# Approximate values from a learned model for materials that may not exist (not first-principles results)

- 1L α-In2Se3 (octahedral In down) on an IrTe2 electrode: ML-r²SCAN+rVV10 unrelaxed separation energy per unit area 0.33 J m-2
- monolayer WS2 on Mo(110): ML-r²SCAN+rVV10 unrelaxed separation energy per unit area 1.61 J m-2